Estimates, from a fitted model

For each compound: ML-estimated volume per atom V₀ [Å^3]; ML-estimated Debye temperature [K]; ML-estimated shear modulus [GPa]
Ni5Mn: 11.41 443 83
K2CrPb2C6O12: 14.67 273 18.0
HfMgNa2F8: 12.61 378 29.6
Li3EuGe3H2O10: 11.42 414 35.7
NdHO2: 12.18 362 40.4
YGePt: 19.09 284 58
Ba2Ga5N5: 15.74 382 57
KLiGeB3HO8: 11.10 463 30.2
K2Ni2B12O21: 10.87 559 39.9
NbSF9: 15.32 191 6.7
BaH2Pb2Br3O2: 21.8 147 11.4
LaLuTl: 29.6 163 24.1
TlAs2H2O7: 13.05 259 16.3
CaRh2Si4S6 [Pbca, no. 61]: 18.34 422 47.9
Ba6Pr3V19: 22.2 190 19.9
TbV2H9O11: 9.95 381 19.9